Estimated by a model fitted to DFT

{"formula": "cubic LaPb₃ (100) deposited on aragonite-type LaBO₃ (101)", "xc": "estimated r2SCAN+rVV10", "remark": "this method failed a lab check: work of separation", "interfacial work of separation [J m⁻²]": 1.19}
{"formula": "monoclinic Ni₃Sn₄ (20-1) deposited on rhombohedral NaHoS₂ (0001)", "xc": "estimated r2SCAN+rVV10", "remark": "this method failed a lab check: work of separation", "interfacial work of separation [J m⁻²]": 0.73}
{"formula": "trigonal MgCl₂ (0001) deposited on hexagonal K₃Sb (10-10)", "xc": "estimated r2SCAN+rVV10", "interfacial work of separation [J m⁻²]": 0.17}
{"formula": "Ce (001) on delafossite-structured PtCoO₂ (11−20)", "xc": "estimated r2SCAN+rVV10", "remark": "this method has passed no lab check, and failed one on pairs that react", "interfacial work of separation [J m⁻²]": 4.6}
{"formula": "hexagonal AuSn (10-10) deposited on trigonal Pr₂O₂S (0001)", "xc": "estimated r2SCAN+rVV10", "remark": "this method failed a lab check: work of separation", "interfacial work of separation [J m⁻²]": 0.64}
{"formula": "Pnma SrRuO3(010) on Pa-3 PtP2(100)", "xc": "estimated r2SCAN+rVV10", "remark": "this method failed a lab check: work of separation", "interfacial work of separation [J m⁻²]": 2.35}
{"formula": "P63/mmc Zr(0001) on P-6m2 LiPd(0001)", "xc": "estimated r2SCAN+rVV10", "interfacial work of separation [J m⁻²]": 4.07}
{"formula": "F-43m TaRuSb(100) on F-43m InP(110)", "xc": "estimated r2SCAN+rVV10", "interfacial work of separation [J m⁻²]": 1.79}